| compound | method | remark | result |
|---|---|---|---|
| SrZrₓTi₁₋ₓO₃ (x = 0.5)–KNbO₃ heterointerface (substrate: CaSnO₃(001)) | an ML model of a dielectric-dependent hybrid + SOC | this method failed a lab check | conduction band step from SrZr₀.₅Ti₀.₅O₃ to KNbO₃ -1.5 eV |
| CaSnO₃–BaₓCa₁₋ₓTiO₃ (x = 0.5) heterointerface (substrate: NdGaO₃(001)) | an ML model of a dielectric-dependent hybrid + SOC | this method failed a lab check | conduction band step from CaSnO₃ to Ba₀.₅Ca₀.₅TiO₃ -0.9 eV |
| SrHfO3/SrZr0.5Ti0.5O3 on PbHfO3(001) | an ML model of a dielectric-dependent hybrid + SOC | this method failed a lab check | conduction band step from SrHfO₃ to SrZr₀.₅Ti₀.₅O₃ -1.6 eV |
| SrSnO₃–SrHfₓSn₁₋ₓO₃ (x = 0.25) heterointerface (substrate: LaAl₀.₅Ga₀.₅O₃(001)) | an ML model of a dielectric-dependent hybrid + SOC | this method failed a lab check | conduction band step from SrSnO₃ to SrHf₀.₂₅Sn₀.₇₅O₃ 1.0 eV |
| NaNbO3/SrZrO3 on BiInO3(001) | an ML model of a dielectric-dependent hybrid + SOC | this method failed a lab check | conduction band step from NaNbO₃ to SrZrO₃ 2.2 eV |
| β-(AlₓGa₁₋ₓ)₂O₃ (x = 0.375)–β-Al₁.₅In₀.₂₅Ga₀.₂₅O₃ heterointerface (substrate: β-Al₀.₇₅In₀.₂₅GaO₃(010)) | an ML model of a dielectric-dependent hybrid + SOC | this method failed a lab check | conduction band step from β-Al₀.₇₅Ga₁.₂₅O₃ to β-Al₁.₅In₀.₂₅Ga₀.₂₅O₃ 0.2 eV |
| AgNbO₃–Ba₀.₅Pb₀.₅Zr₀.₇₅Ge₀.₂₅O₃ heterointerface (substrate: NdGaO₃(001)) | an ML model of a dielectric-dependent hybrid + SOC | this method failed a lab check | conduction band step from AgNbO₃ to Ba₀.₅Pb₀.₅Zr₀.₇₅Ge₀.₂₅O₃ 1.9 eV |
| β-AlGaO₃–β-Ga₂O₃ heterointerface (substrate: β-AlIn₀.₂₅Ga₀.₇₅O₃(2̄01)) | an ML model of a dielectric-dependent hybrid + SOC | this method failed a lab check | conduction band step from β-AlGaO₃ to β-Ga₂O₃ -0.8 eV |
| CaₓPb₁₋ₓHfO₃ (x = 0.5)–BaₓPb₁₋ₓHfO₃ (x = 0.5) heterointerface (substrate: LaAl₀.₇₅In₀.₂₅O₃(001)) | an ML model of a dielectric-dependent hybrid + SOC | this method failed a lab check | conduction band step from Ca₀.₅Pb₀.₅HfO₃ to Ba₀.₅Pb₀.₅HfO₃ -0.9 eV |
| CaₓPb₁₋ₓHfO₃ (x = 0.5)–SrTiO₃ heterointerface (substrate: Ba₀.₅Pb₀.₅SnO₃(001)) | an ML model of a dielectric-dependent hybrid + SOC | this method failed a lab check | conduction band step from Ca₀.₅Pb₀.₅HfO₃ to SrTiO₃ -1.8 eV |
| AgTaO₃–LaₓY₁₋ₓScO₃ (x = 0.5) heterointerface (substrate: KNbO₃(001)) | an ML model of a dielectric-dependent hybrid + SOC | this method failed a lab check | conduction band step from AgTaO₃ to La₀.₅Y₀.₅ScO₃ 2.5 eV |
| β-(AlₓGa₁₋ₓ)₂O₃ (x = 0.125)–β-Al₀.₂₅In₀.₅Ga₁.₂₅O₃ heterointerface (substrate: β-AlIn₀.₂₅Ga₀.₇₅O₃(001)) | an ML model of a dielectric-dependent hybrid + SOC | this method failed a lab check | conduction band step from β-Al₀.₂₅Ga₁.₇₅O₃ to β-Al₀.₂₅In₀.₅Ga₁.₂₅O₃ -0.4 eV |
| LaScO₃–LaLuO₃ heterointerface (substrate: KTaO₃(001)) | an ML model of a dielectric-dependent hybrid + SOC | this method failed a lab check | conduction band step from LaScO₃ to LaLuO₃ 0.7 eV |
| PbHfO₃–SrHfₓSn₁₋ₓO₃ (x = 0.75) heterointerface (substrate: BaZr₀.₅Sn₀.₅O₃(001)) | an ML model of a dielectric-dependent hybrid + SOC | this method failed a lab check | conduction band step from PbHfO₃ to SrHf₀.₇₅Sn₀.₂₅O₃ 1.8 eV |
| YGaO₃–SrTiO₃ heterointerface (substrate: YInO₃(001)) | an ML model of a dielectric-dependent hybrid + SOC | this method failed a lab check | conduction band step from YGaO₃ to SrTiO₃ -1.7 eV |
| PbSnO3/Ba0.5Sr0.5Hf0.75Sn0.25O3 on GdScO3(001) | an ML model of a dielectric-dependent hybrid + SOC | this method failed a lab check | conduction band step from PbSnO₃ to Ba₀.₅Sr₀.₅Hf₀.₇₅Sn₀.₂₅O₃ 2.4 eV |